Surrogate-model predictions

Crystal, Functional, Remark, Work of separation [J/m²]
P-6m2 LiPd(10-10)/Pm-3m ScAl3(100) interface, ML-predicted r2SCAN+rVV10, -, 3.6
R-3m As(0001) on R-3m Sr3V2O8(0001), ML-predicted r2SCAN+rVV10, this method failed a lab check: work of separation, 0.3
P4/mmm BaNb4O6(001)/Pnnm PtGe2(110) interface, ML-predicted r2SCAN+rVV10, -, 1
P-3m1 PdTe2(0001)/P6/mmm TaB2(0001) interface, ML-predicted r2SCAN+rVV10, -, 2.6
P63/mmc Nb2AlC(0001)/P63/mmc Nd(0001) interface, ML-predicted r2SCAN+rVV10, -, 3.1
Pm-3m NiAl(110)/Fm-3m Au(100) interface, ML-predicted r2SCAN+rVV10, -, 2.9
P63/mmc Ti3SiC2(0001)/R-3 Ba2BiSbO6(10-11) interface, ML-predicted r2SCAN+rVV10, this method failed a lab check: work of separation, 3.8
Pm-3m LaMg(111) on P63/mmc Ti3Al(0001), ML-predicted r2SCAN+rVV10, -, 2.4
Fm-3m CeO2(111)/R-3m Ca2AsI(0001) interface, ML-predicted r2SCAN+rVV10, -, 0.2
Pnma BaCu2Se2(101) on P63/mmc MnTe(0001), ML-predicted r2SCAN+rVV10, -, 1.2
Pnma Sr2Si(100)/P63mc CdS(11-20) interface, ML-predicted r2SCAN+rVV10, -, 1.6
P6/mmm LaGa2(0001) on Fm-3m AcH2(111), ML-predicted r2SCAN+rVV10, -, 2.2
Pm-3m MgPd(100)/R-3m GeSb2Te4(0001) interface, ML-predicted r2SCAN+rVV10, this method failed a lab check: work of separation, 1.3
R-3m CdCl2(0001) on I41/a CaWO4(112), ML-predicted r2SCAN+rVV10, -, 0.2
P63/mmc BaNiO3(10-10) on Immm LiC(011), ML-predicted r2SCAN+rVV10, -, 0.6
Fm-3m TaN(100)/P-6m2 LiPd(0001) interface, ML-predicted r2SCAN+rVV10, -, 2.8
P-3m1 Cs2PtC2(10-10)/P63mc AlN(11-20) interface, ML-predicted r2SCAN+rVV10, -, 0.6
Cmcm Ta3N5(001)/Pbcn MgNb2O6(100) interface, ML-predicted r2SCAN+rVV10, -, 2
P63/mmc Co(0001)/P-3m1 MgO2H2(0001) interface, ML-predicted r2SCAN+rVV10, this method failed a lab check: work of separation, 0.4
Nb(110) on YPO4(100) (zircon structure), ML-predicted r2SCAN+rVV10, this method failed a lab check: a work of adhesion's change between two substrates, 1.2
Fm-3m LaS(100) on R-3m RbDyO2(10-11), ML-predicted r2SCAN+rVV10, this method failed a lab check: work of separation, 0.9
Pm-3m HoMg(110)/P63mc CdSe(11-20) interface, ML-predicted r2SCAN+rVV10, this method failed a lab check: work of separation, 1.7
Pm-3m TbHg(111) on I-4 Ti3Ge(110), ML-predicted r2SCAN+rVV10, -, 2.7
Fm-3m Al(100)/P63/mmc RhTe(10-10) interface, ML-predicted r2SCAN+rVV10, -, 1.6